Approximate values: calculated results with some random noise added.

The predicted upper bound on the migration barrier (in all three dimensions) for V_{O}-mediated F_{O} diffusion in α-quartz GeO₂ (+3 charge state) (remark: The guest and the vacancy have formal charges of one sign, so they may repel, and be kept together only by the definition; In r2SCAN a form with the empty site further from the guest, or the host further rearranged, lies up to 0.2 eV below the lowest compact form), using approximate r2SCAN, is 2.9 eV.
Next is B solute in Co at 700 K, where approximate r2SCAN puts the free energy of segregation to grain boundaries at -2.03 eV.
We report the approximate r2SCAN+rVV10 with HSE06 band edges hole barrier for monolayer PdSe2 on MoSi2(110) (remark: the sheet didn't stay whole; this method failed a lab check: a barrier's change between two contacts, against spectra) as about 1.11 eV.
Within the approximate HSE06 approximation, the segregation energy (from the interior of GaN) for substitutional Se on the N site at the Al₀.₂₅Ga₀.₇₅N/GaN(0001) interface (2.85×10¹⁴ atoms/cm²) takes the value 0.0 eV.
Within the approximate HSE06 approximation, the binding energy (positive if they attract) (between neutral defects) for an indium–phosphorus divacancy in InP (remark: v_In(0) can rearrange into a lower defect; the host may rearrange around v_In(0); v_In can rearrange into a lower defect) takes the value 3.3 eV.
Within approximate HSE06, the binding energy (positive if they attract) (O_C(+2) + P_C(+1) → O_C–P_C(+3)) for substitutional oxygen on the carbon site adjacent to substitutional phosphorus on the carbon site in 4H-SiC comes to -0.7 eV.
